- Sr2InTaO6 (space group C2/m, #12), Li incorporated on the Sr sublattice, under the most favorable growth conditions for the defect: ML-r2SCAN with HSE06 band edges (remark: further charges may be stable) formation energy (E_F = E_g/2) 0.4 eV
- BeB6SeS9 (space group P6_3cm, #185), Al incorporated on the Be sublattice, under the most favorable growth conditions for the defect: ML-r2SCAN with HSE06 band edges (remark: further charges may be stable) formation energy (E_F = E_g/2) 1.1 eV
- Ca3SnO (space group Pm-3m), La on Ca's site: an ML model of the study of a defect (r2SCAN, against HSE06's band edges) (remark: further charges may be stable) formation energy of the defect with the Fermi level at mid-gap, under growth conditions that favour it 0.2 eV
- Y5ScN6 (space group C2/m, #12), native Sc interstitial, under the most favorable growth conditions for the defect: ML-r2SCAN with HSE06 band edges (remark: further charges may be stable) formation energy (E_F = E_g/2) 1.9 eV
- InRe3S4Cl2 (space group P-1, #2), vacancy on the S sublattice, under the most favorable growth conditions for the defect: ML-r2SCAN+rVV10 with HSE06 band edges (remark: further charges may be stable) formation energy (E_F = E_g/2) 1.7 eV
- Ba3Sc4O9 (space group R-3m, #166), La incorporated on the Ba sublattice, under the most favorable growth conditions for the defect: ML-r2SCAN with HSE06 band edges (remark: further charges may be stable) formation energy (E_F = E_g/2) -1.0 eV
- ordered RbNaSe0.5S0.5 (space group P4mm, #99), S antisite on the Rb site, under the most favorable growth conditions for the defect: ML-r2SCAN with HSE06 band edges (remark: further charges may be stable) formation energy (E_F = E_g/2) 1.5 eV
- Al2MoO6 (space group P4_2/mnm, #136), Ca incorporated on the Al sublattice, under the most favorable growth conditions for the defect: ML-r2SCAN with HSE06 band edges (remark: further charges may be stable) formation energy (E_F = E_g/2) 3.0 eV
- Mg3HgS4 (space group P-43m), interstitial H: an ML model of the study of a defect (r2SCAN, against HSE06's band edges, with one trapped carrier's self-interaction removed) (remark: further charges may be stable) formation energy of the defect with the Fermi level at mid-gap, under growth conditions that favour it 1.1 eV
- Ba2CaCdCo2S4 (space group Pmn2_1, #31), P incorporated on the S sublattice, under the most favorable growth conditions for the defect: ML-r2SCAN with HSE06 band edges (remark: further charges may be stable) formation energy (E_F = E_g/2) 0.9 eV
- PbFCl-type NdOCl, Mg incorporated on the Nd sublattice, under the most favorable growth conditions for the defect: ML-r2SCAN with HSE06 band edges (remark: further charges may be stable) formation energy (E_F = E_g/2) 0.6 eV
- SrAuSbOTe2 (space group P2_1/m, #11), vacancy on the Au sublattice, under the most favorable growth conditions for the defect: ML-r2SCAN with HSE06 band edges (remark: further charges may be stable) formation energy (E_F = E_g/2) 0.1 eV
- Ca2TiSe4 (space group P2/c, #13), K incorporated on the Ca sublattice, under the most favorable growth conditions for the defect: ML-r2SCAN with HSE06 band edges (remark: further charges may be stable) formation energy (E_F = E_g/2) 0.4 eV
- ordered Si0.5Ge0.5 (space group P6_3mc, #186), Ga incorporated on the Si sublattice: an ML model of the study of a defect (r2SCAN, against HSE06's band edges) (remark: further charges may be stable) formation energy of the defect with the Fermi level at mid-gap, under growth conditions that favour it -0.1 eV
- Si4Ni3Ge2O15 (space group Aea2, #41), native O interstitial, under the most favorable growth conditions for the defect: ML-r2SCAN with HSE06 band edges (remark: further charges may be stable) formation energy (E_F = E_g/2) 2.9 eV
- Ca2P2Se6 (space group P2_1/c, #14), Si incorporated on the P sublattice: an ML model of the study of a defect (r2SCAN, against HSE06's band edges, with one trapped carrier's self-interaction removed) (remark: further charges may be stable) formation energy of the defect with the Fermi level at mid-gap, under growth conditions that favour it 0.0 eV